| Formula | Theory | Remark | per-atom formation energy [eV/atom] |
|---|---|---|---|
| Se48As40Ge12 glass | ML-r2SCAN+rVV10 | a learned potential made the glass | -0.1 |